Surrogate-model predictions

baddeleyite (ZrO2), W atom occupying a Zr lattice site neighboring the N interstitial by ML-estimated HSE06 hybrid DFT (remark: shallow levels aren't counted) → (+4/+5) CTL above the VBM 0.76 eV